Values estimated by a neural network

interface between crystalline HfTi and a-HfO₂, with 4.5 O/nm² at the interface; ML-DFT-r2SCAN (remark: a learned potential made the glass); unrelaxed interfacial separation energy per unit area 3.70 J m-2
interface between Tl₃Ba and a-SiO₂; ML-DFT-r2SCAN (remark: a learned potential made the glass); unrelaxed interfacial separation energy per unit area 1.15 J m-2